SrBeSnO4 (space group Cm) by ML-DFT-HSE06 -> predicted VBM–CBM gap 4.20 eV
strontium copper scandium sulfide (SrCuScS3) (space group C2/m, #12) by ML-HSE06, on the structure from r2SCAN -> optical dielectric constant ε_∞ calculated with HSE06 6.24
chromium vanadium germanide (Cr2VGe2) (space group P4/mbm, #127) by ML-DFT-PBEsol -> ΔH_f -0.03 eV per atom
Hf-Nb-O-N glass (cation ratio Hf:Nb = 57:43, N/(N+O) = 0.5) by ML-r2SCAN with HSE06's shift (remark: a learned potential made the glass; this method failed a lab check) -> predicted optical gap E_opt from Tauc extrapolation 2.95 eV